# Learned estimates of DFT results (not first-principles results)

ML-r2SCAN+rVV10 with HSE06 band edges predicts that a film of orthorhombic ZrPtGe(001) on rhombohedral RbErS2(10-14) (remark: this method failed a lab check; 4f levels left out) has an n-type Schottky barrier height of 0.77 eV.
ML-r2SCAN+rVV10 with HSE06 band edges predicts that P4/mcc NbTe4(111) on F-43m BAs(111)B, fit 2 (remark: this method failed a lab check) has an n-type Schottky barrier height of 1.48 eV.